These calculated values have been blurred a little, so none is exact.

In the case of a rhombohedral KPrS₂(101̄4)/orthorhombic LaYO₃(001) stack (remark: 4f levels left out), the ΔEv (KPrS₂ relative to LaYO₃) from approximate r2SCAN+rVV10 with HSE06 band edges is 0.14 eV.
For a hexagonal InN(101̄0)/rhombohedral Ba₃Nb₂O₈(0001) stack, we find the approximate r2SCAN+rVV10 with HSE06 band edges ΔEv (InN relative to Ba₃Nb₂O₈) to be about 2.52 eV.
The approximate r2SCAN+rVV10 with HSE06 band edges ΔEv (Ca₂Ta₂O₇ relative to CsAu) for a pyrochlore Ca₂Ta₂O₇(110)/cubic CsAu(110) stack is -1.54 eV.
With exchange and correlation described by approximate r2SCAN+rVV10 with HSE06 band edges, the ΔEv (CuAlO₂ relative to BaTiO₃) for a rhombohedral CuAlO₂(011̄2)/orthorhombic BaTiO₃(100) stack is 2.44 eV.
The short answer is that the approximate r2SCAN+rVV10 with HSE06 band edges ΔEv (BiGaO₃ relative to AgScO₂) for a pyroxene-type BiGaO₃(010)/rhombohedral AgScO₂(0001) stack is about -0.56 eV.
Based on approximate r2SCAN+rVV10 with HSE06 band edges, the ΔEv (Bi₂O₂Se relative to SrAu₂O₄) for a tetragonal Bi₂O₂Se(112)/tetragonal SrAu₂O₄(101) stack is estimated at 1.2 eV.
For reference, the approximate r2SCAN+rVV10 with HSE06 band edges ΔEv (MoS₂ relative to CaSc₂O₄) for R3m MoS2(0001) on Pnma CaSc2O4(100) is 0.21 eV.
Next is a tetragonal Sr₄As₂O(001)/orthorhombic Pb₃O₄(100) stack, where approximate r2SCAN+rVV10 with HSE06 band edges puts the ΔEv (Sr₄As₂O relative to Pb₃O₄) at about 1.7 eV.
